Surrogate-model predictions

surrogate HSE06 predicts that Pd on the Si site next to a S atom occupying a Si site in diamond cubic Si has a binding energy for Pd_Si(0) + S_Si(+2) → Pd_Si–S_Si(+2) of 1.24 eV.
ML-estimated HSE06 gives Al on Si's site next to Al on Si's site in 4H-SiC (space group P63mc) an energy lowering upon pairing, Al_Si(-1) + Al_Si(-1) → Al_Si–Al_Si(-2) of -0.52 eV.
surrogate HSE06 gives the La_Si-Sr_Si pair in β-Si3N4 a binding energy of the -2 complex of 0.35 eV.
estimated HSE06 gives a complex of an As_Ge substitution and oxygen on the germanium site in α-Ge a binding energy in the neutral charge state of 1.05 eV.